ML-r2SCAN gives Al₄As₃S [I4̄2m] a phonon-limited resistivity at 300 K of 35.1 μΩ cm.

ML-r2SCAN predicts that MgNiIn4 [Cmcm] has a phonon-limited resistivity at 300 K of 14.5 μΩ cm.

ML-r2SCAN predicts that Ag₂SrBaSb₂As₄ [Cmce] has a phonon-limited resistivity at 300 K of 74 μΩ cm.

ML-PBEsol predicts that Al₃Ti₆Am₂O₉ [P6₃/mmc] has a phonon-limited resistivity at 300 K of 97 μΩ cm.

ML-r2SCAN gives V₂LaB₆ [Immm] a phonon-limited resistivity at 300 K of 18.9 μΩ cm.

ML-r2SCAN predicts that AuRh₂HfV₂ [P4/mmm] has a phonon-limited resistivity at 300 K of 35.2 μΩ cm.

ML-PBEsol predicts that Fe₂Ge [P3̄m1] has a phonon-limited resistivity at 300 K of 24.7 μΩ cm.

ML-PBEsol + spin-orbit coupling predicts that Co₈Fe₄Al₃Pa₃P₅ [R3m] has a phonon-limited resistivity at 300 K of 117 μΩ cm.

ML-PBEsol gives Mg6GaSi [Amm2] a phonon-limited resistivity at 300 K of 14.1 μΩ cm.

ML-r2SCAN predicts that Ga₂In₆SrSb₃Se₄ [P3̄1m] has a phonon-limited resistivity at 300 K of 63 μΩ cm.

ML-r2SCAN gives Mn₂YSi₂ [I4/mmm] a phonon-limited resistivity at 300 K of 39.0 μΩ cm.

ML-PBEsol predicts that Co₄Pu₃Dy [Pmma] has a phonon-limited resistivity at 300 K of 78 μΩ cm.

ML-r2SCAN gives Ga₂Zr₄C [C2/m] a phonon-limited resistivity at 300 K of 60 μΩ cm.

ML-r2SCAN gives V3Mn [Pm-3n] a phonon-limited resistivity at 300 K of 36.7 μΩ cm.

ML-r2SCAN gives ScV2C2 [R-3m] a phonon-limited resistivity at 300 K of 26.0 μΩ cm.

ML-r2SCAN gives AlAu₃Ba₄ [Cmmm] a phonon-limited resistivity at 300 K of 89 μΩ cm.

ML-r2SCAN gives Pd₈Ir [I4/mmm] a phonon-limited resistivity at 300 K of 10.8 μΩ cm.

ML-r2SCAN predicts that PtY₁₂CO₈ [I4/mmm] has a phonon-limited resistivity at 300 K of 66 μΩ cm.

ML-PBEsol + spin-orbit coupling gives NbV5Sb2 [P-4m2] a phonon-limited resistivity at 300 K of 97 μΩ cm.

ML-r2SCAN predicts that Zn₃Pd₂Zr₅ [Cmcm] has a phonon-limited resistivity at 300 K of 130 μΩ cm.

ML-PBEsol + spin-orbit coupling predicts that Cu₂Np₃ [I4/mmm] has a phonon-limited resistivity at 300 K of 81 μΩ cm.

ML-r2SCAN gives Rh₆SrAs₄ [P6̄m2] a phonon-limited resistivity at 300 K of 56 μΩ cm.

ML-r2SCAN gives AgTh [Cmcm] a phonon-limited resistivity at 300 K of 41.7 μΩ cm.

ML-PBEsol + spin-orbit coupling predicts that Zn₃Pa [P6₃/mmc] has a phonon-limited resistivity at 300 K of 51 μΩ cm.